Machine-learning estimates, not calculations

Within ML-predicted r2SCAN+rVV10, trigonal CaSb2O6(11-20) on a hexagonal AlN(10-10) substrate is found to have a work of separation per unit area of 2.89 J/m^2.
Within ML-predicted r2SCAN+rVV10, hexagonal MoN(10-11) on a hexagonal AgCoO2(0001) substrate (remark: this method failed a lab check: work of separation) is found to have a work of separation per unit area of 1.94 J/m^2.
Within ML-predicted r2SCAN+rVV10, orthorhombic ZrSi(001) on a trigonal Ta2C(01-11) substrate is found to have a work of separation per unit area of 3.21 J/m^2.
Within ML-predicted r2SCAN+rVV10, cubic Y2O3(110) on an orthorhombic LaYO3(100) substrate is found to have a work of separation per unit area of 1.49 J/m^2.
Within ML-predicted r2SCAN+rVV10, tetragonal CaHI(001) on an orthorhombic Sc2Te3(001) substrate is found to have a work of separation per unit area of 0.22 J/m^2.
Within ML-predicted r2SCAN+rVV10, the TiSi-terminated Ti5Si3(0001) (Mn5Si3 type)/CuAu(101) interface (remark: this method has passed no lab check, and failed one on pairs that react) is found to have an interface separation energy of 2.96 J/m^2.
the Mo-terminated Mo3Si(001) (A15 type)/Co(0001) interface was studied in ML-predicted r2SCAN+rVV10 (remark: this method has passed no lab check, and failed one on pairs that react), where its interface separation energy equals 3.86 J/m^2.
Within ML-predicted r2SCAN+rVV10, hexagonal BaAg5(0001) on an orthorhombic AuSn4(001) substrate is found to have a work of separation per unit area of 1.27 J/m^2.
Within ML-predicted r2SCAN+rVV10, B2 VTc(110) on a zinc-blende ZnTe(111)B substrate (remark: this method failed a lab check: work of separation) is found to have a work of separation per unit area of 1.95 J/m^2.
cubic MgAu(100) on a cubic ScB12(100) substrate was studied in ML-predicted r2SCAN+rVV10, where its work of separation per unit area equals 2.4 J/m^2.
Within ML-predicted r2SCAN+rVV10, C15 LuIr2(110) on an orthorhombic HfSi2(010) substrate is found to have a work of separation per unit area of 5.02 J/m^2.
Within ML-predicted r2SCAN+rVV10, cubic AcH2(111) on a rhombohedral PdCoO2(01-12) substrate is found to have a work of separation per unit area of 2.54 J/m^2.
Within ML-predicted r2SCAN+rVV10, hexagonal LaGa2(10-12) on a hexagonal NbSe2(0001) substrate is found to have a work of separation per unit area of 1.6 J/m^2.
Within ML-predicted r2SCAN+rVV10, orthorhombic InOF(011) on a cubic BeS(100) substrate is found to have a work of separation per unit area of 2.14 J/m^2.
Fm-3m Co(110) on R3m GeTe(11-20) was studied in ML-predicted r2SCAN+rVV10 (remark: this method failed a lab check: work of separation), where its work of separation per unit area equals 2.59 J/m^2.
Within ML-predicted r2SCAN+rVV10, AgMg(110) on MgO(001) (rock salt structure) (remark: this method failed a lab check: a work of adhesion's change between two substrates) is found to have an interface separation energy of 0.55 J/m^2.
cubic TaN(100) on a hexagonal Pd2Ge(10-10) substrate was studied in ML-predicted r2SCAN+rVV10, where its work of separation per unit area equals 2.41 J/m^2.
orthorhombic SrSnO3(010) on an orthorhombic PdSe2(001) substrate was studied in ML-predicted r2SCAN+rVV10, where its work of separation per unit area equals 0.67 J/m^2.
Within ML-predicted r2SCAN+rVV10, L12 NbRh3(100) on a scheelite-type HfGeO4(001) substrate (remark: this method failed a lab check: work of separation) is found to have a work of separation per unit area of 2.11 J/m^2.
the In2O3(110) (bixbyite structure)/V(110) interface was studied in ML-predicted r2SCAN+rVV10 (remark: this method failed a lab check: a work of adhesion's change between two substrates), where its interface separation energy equals 4.13 J/m^2.
Pm-3m YAg(110) on Fd-3m LuRh2(111) was studied in ML-predicted r2SCAN+rVV10, where its work of separation per unit area equals 3.62 J/m^2.
monoclinic TaAs2(20-1) on a L21 Co2FeAl(110) substrate was studied in ML-predicted r2SCAN+rVV10, where its work of separation per unit area equals 2.77 J/m^2.
Within ML-predicted r2SCAN+rVV10, Fm-3m Cu(100) on P63mc MgTe(10-10) (remark: this method failed a lab check: work of separation) is found to have a work of separation per unit area of 1.11 J/m^2.
Within ML-predicted r2SCAN+rVV10, Pbam Bi2Al4O9(010) on Fm-3m LiBr(100) is found to have a work of separation per unit area of 0.25 J/m^2.